Machine-learning estimates, not calculations

We ran ML-predicted r²SCAN on Co hopping between interstitial positions in 3C-carborundum (net charge 0) and found that its migration barrier is 1.84 eV.

When As hopping between interstitial positions in wurtzite beryllia (singly positive) is calculated with estimated HSE, the migration barrier is 1.31 eV.